Surrogate-model predictions

Pd interstitial with charge +1 in bixbyite Y2O3 was studied in ML-estimated r2SCAN, where its migration energy equals 0.82 eV.
Within ML-predicted HSE06, Te occupying one O site immediately neighbouring the Na_Hf substitutional defect in monoclinic HfO2 is found to have a pair binding energy at total charge -3 of 1.09 eV.
The Ta-on-Ga substitution as a nearest neighbour of one Mn atom in place of a host Ga atom in wurtzite GaN was studied in estimated HSE06, where its energy released by the reaction Mn_Ga(0) + Ta_Ga(+2) → Mn_Ga–Ta_Ga(+2) equals 0.32 eV.
Within surrogate HSE06, the nearest-neighbour configuration of the Se vacancy and Ti at a site normally held by W in 2H-WSe2 (remark: shallow levels aren't counted) is found to have a thermodynamic 0/-1 level above the valence band of 0.21 eV.
The nearest-neighbour pair of Fe on the Mo sublattice and the B_Mo substitutional defect in bulk 2H-MoS2 was studied in ML-HSE06 (remark: shallow levels aren't counted), where its transition level above valence band (-1/-2) equals 0.7 eV.
Within ML-estimated HSE06, Ca on Al's site next to Hf on Al's site in rhombohedral perovskite LaAlO3 is found to have a binding energy of the pair in charge state +2 of 0.04 eV.
Within ML-estimated HSE06, carbon on the oxygen site paired with an extra, interstitial lithium atom in α-quartz SiO2 (space group P3221) is found to have an energy lowering upon pairing, C_O(+2) + Li_i(+1) → C_O–Li_i(+3) of -1.64 eV.
Within ML-predicted HSE06, As on C's site next to As on C's site in β-SiC is found to have an energy lowering upon pairing, As_C(+1) + As_C(+1) → As_C–As_C(+2) of -0.52 eV.
The +3 state of Br on interstitial sites in Si3N4 (β-phase) was studied in surrogate HSE06, where its diffusion barrier equals 0.52 eV.
The N_O-Ta_Ga pair in β-Ga2O3 was studied in estimated HSE06, where its E_B (neutral) equals 1.99 eV.
The P-on-C substitution in the first coordination shell of interstitial H in diamond was studied in ML-estimated HSE06, where its equilibrium binding energy at the valence band's top equals -1.22 eV.
Tungsten migration by the interstitial mechanism in YF3 (space group Pnma) (orthorhombic, charge 0) was studied in ML-estimated r2SCAN, where its rate-limiting migration barrier equals 1.18 eV.
Diffusing S interstitials in charge state 0 in ZrSiO4 (zircon-type) was studied in ML-predicted HSE06, where its long-range migration barrier equals 0.52 eV.
A Li_W substitution beside F at a S site in tungstenite (WS2) (space group P63/mmc) was studied in ML-HSE06, where its binding energy (positive if they attract) (F_S(+1) + Li_W(-2) → F_S–Li_W(-1)) equals 2.5 eV.
Within surrogate HSE06, titanium migration by the interstitial mechanism in GaSb (space group F-43m) (zinc-blende, charge +1) is found to have an energy barrier for diffusion (excluding formation) of 1.37 eV.
Within estimated HSE06, La on In's site next to a vacancy of O in c-In2O3 is found to have a binding energy (positive if they attract) (Fermi level at the conduction band's bottom) of 0.01 eV.
The Be_Hf substitutional defect next to the Mg-on-Si substitution in zircon-type HfSiO4 was studied in ML-HSE06 (remark: shallow levels aren't counted), where its thermodynamic charge transition level (-3/-4) from the valence band equals 3.06 eV.
Within ML-HSE06, the I_O-Cl_i pair in bixbyite Sc2O3 is found to have a binding energy with pair and constituents neutral of 2.01 eV.
A F_P substitution paired with Ga in place of one In atom in zinc-blende InP (space group F-43m) was studied in estimated HSE06, where its binding energy (positive if they attract) (F_P(0) + Ga_In(0) → F_P–Ga_In(0)) equals 0.44 eV.
The +3 state of interstitial P in La2O3 (space group P-3m1) (hexagonal) was studied in surrogate r2SCAN, where its long-range migration barrier equals 1.86 eV.
Within estimated HSE06, Sc on Si's site next to Sr on Si's site in diamond cubic Si (space group Fd-3m) (remark: shallow levels aren't counted) is found to have a transition level above valence band (+1/0) of 0.55 eV.
Within estimated HSE06, one N atom in an interstitial position immediately neighbouring the Cl_O substitutional defect in rutile TiO2 (space group P42/mnm) is found to have a binding energy associated with Cl_O(+1) + N_i(+1) → Cl_O–N_i(+2) of -0.1 eV.
The Ge-on-Zr substitution adjacent to In substituting for Zr in monoclinic ZrO2 was studied in ML-predicted HSE06 (remark: shallow levels aren't counted), where its +1/0 thermodynamic level below the CBM equals 4.68 eV.
Within estimated HSE06, an empty B lattice site directly beside Ca substituting for B in BN (space group F-43m) (remark: shallow levels aren't counted) is found to have a E_C − ε(-3/-4) of 1.18 eV.